Formula & Functional & Interfacial energy γ [J m-2] \\
\hline
ScGa on Ge(001) & ML-DFT (r2SCAN) & -0.26 \\
Ta2Ni on ZnO(000-1) & ML-DFT (r2SCAN) & -1.81 \\
EuSi2/AlN(000-1) stack & ML-DFT (r2SCAN) & 1.55 \\
LaPd3/InGaP2(001) stack & ML-DFT (r2SCAN) & -0.17 \\
Er3Si5/c-BN(110) stack & ML-DFT (r2SCAN) & 2.72 \\
MoN/Si(111) stack, with interfacial Ga & ML-DFT (r2SCAN) & -2.77 \\
VPd3/Ga2AsSb(001) stack & ML-DFT (r2SCAN) & 0.00 \\
Pd5In3/BeTe(110) stack & ML-DFT (r2SCAN) & 0.86 \\
V3B2/3C-SiC(100) stack & ML-DFT (r2SCAN) & 2.39 \\
WIr/CdTe(110) stack & ML-DFT (r2SCAN) & 1.59 \\
Zr2Ag/Si(110) stack & ML-DFT (r2SCAN) & -0.94 \\
NbH2 on AlSb(001) & ML-DFT (r2SCAN) & 1.00 \\